| Compound | Space group | Case | Theory | Remark | Result |
|---|---|---|---|---|---|
| β-Al1.25In0.25Ga0.5O3/β-Al0.75In0.25GaO3 on β-Al0.5Ga1.5O3(010) | - | - | an ML model of a dielectric-dependent hybrid with spin–orbit coupling | this method failed a lab check | CBM of β-Al<sub>0.75</sub>In<sub>0.25</sub>GaO<sub>3</sub> relative to β-Al<sub>1.25</sub>In<sub>0.25</sub>Ga<sub>0.5</sub>O<sub>3</sub> -0.24 eV |
| Tb<sub>3</sub>FeGaS<sub>7</sub> | P6<sub>3</sub> | V<sub>S</sub> (q = 0), S-rich | ML-r2SCAN+rVV10 | - | E<sub>form</sub> 2.97 eV |
| BAs(110) with a MgPd(100) overlayer | - | - | ML-r2SCAN+rVV10 | this method failed a lab check | W<sub>sep</sub> 2.24 J m-2 |
| CoNb<sub>2</sub>Te<sub>4</sub> (0 0 1) | C2/m | - | ML-r2SCAN+rVV10 | - | work function φ 4.72 eV |
| Ti<sub>9</sub>In<sub>3</sub>Rh | Cc | V<sub>Rh</sub> (q = 0), Rh-rich | ML-r2SCAN | - | E<sub>form</sub> 3.66 eV |
| magnesium orthotitanate | P-3m1 | - | ML-r2SCAN | - | clamped-ion permittivity ε<sub>∞</sub> computed with the r2SCAN functional 3.26 |
| glassy Ca–Hf–B (54 at.% Ca, 34 at.% Hf and 12 at.% B) | - | - | ML-r2SCAN | a learned potential made the glass | formation energy per atom (E<sub>form</sub>) 0.15 eV atom⁻¹ |
| Be<sub>3</sub>Sc<sub>2</sub>N<sub>4</sub> | P6<sub>3</sub>/mmc | V<sub>N</sub> (q = 0), N-rich | ML-r2SCAN | - | E<sub>form</sub> 3.75 eV |
| GaBaCaO<sub>x</sub> glass (Ga:Ba:Ca = 58:24:18) | - | - | ML-r2SCAN | a learned potential made the glass | static relative permittivity ε<sub>r</sub> 12.3 |
| PdCu<sub>4</sub>Au | F-43m | - | ML-r2SCAN | - | average linear thermal expansivity at room temperature 14.9 10⁻⁶/K |
| C<sub>9</sub>H<sub>7</sub>BN<sub>10</sub> | P-1 | - | ML-r2SCAN+rVV10 | - | predicted VBM–CBM gap 3.48 eV |
| ZnCoF<sub>5</sub> | P-1 | - | ML-r2SCAN+U | - | predicted VBM–CBM gap 2.17 eV |
| arsenic pentoxide | P2<sub>1</sub>/m | - | ML-r2SCAN+rVV10 | - | low-frequency dielectric constant 9.9 |
| crystalline NiNbN<sub>2</sub> deposited on a-HfO<sub>2</sub>, with 7 interfacial O atoms per nm² | - | - | ML-r2SCAN | a learned potential made the glass; this method failed a lab check | EWF 5.12 eV |
| amorphous Si45Al42Sc13 oxynitride with 23% N | - | - | ML-r2SCAN | a learned potential made the glass | formation energy per atom (ΔE<sub>f</sub>) -2.62 eV atom⁻¹ |
| chromium(II) orthosilicate | Fddd | V<sub>O</sub> (q = 0), O-rich | ML-r2SCAN+U | - | E<sub>form</sub> 5.76 eV |
| strontium fluorochloride | P4/nmm | - | ML-r2SCAN | - | low-frequency dielectric constant 8.0 |
| TaTiBiO<sub>x</sub> glass (Ta:Ti:Bi = 48:45:7) | - | - | ML-r2SCAN with HSE06's shift | a learned potential made the glass; this method failed a lab check | predicted Tauc bandgap E<sub>g</sub> 4.16 eV |
| ZrAg (10-10) | P6<sub>3</sub>/mmc | - | an ML model of the study of adsorption in HSE06+D4 (starting from r2SCAN's structures) | - | N adsorption energy (HSE06+D4) -2.93 eV |
| K<sub>4</sub>V<sub>2</sub>Cu<sub>2</sub>TeSe<sub>3</sub>S<sub>4</sub> | C2 | S<sub>Se</sub> | ML-DD-RSH-CAM | further charges may be stable | acceptor level (0/-1) above E<sub>v</sub> 2.30 eV |
| β-In0.5Ga1.5O3/β-In0.25Ga1.75O3 on β-Ga2O3(001) | - | - | an ML model of a dielectric-dependent hybrid with spin–orbit coupling | this method failed a lab check | VBM of β-In<sub>0.5</sub>Ga<sub>1.5</sub>O<sub>3</sub> relative to β-In<sub>0.25</sub>Ga<sub>1.75</sub>O<sub>3</sub> 0.11 eV |
| SrSiSn<sub>2</sub>Te<sub>5</sub> | P2<sub>1</sub> | - | ML-r2SCAN and r2SCAN+rVV10 | - | high-frequency dielectric constant 11.5 |
| RbYS<sub>2</sub>(0001)/ZnSnAs<sub>2</sub>(100) heterostructure | - | - | ML-r2SCAN+rVV10 with HSE06 band edges | - | VBM of RbYS<sub>2</sub> relative to ZnSnAs<sub>2</sub> 0.16 eV |
| Cs<sub>2</sub>CdSnSeS<sub>3</sub> | Cm | - | ML-r2SCAN+rVV10 | without LO-TO splitting | ω<sub>max</sub>(Γ) 352 1/cm |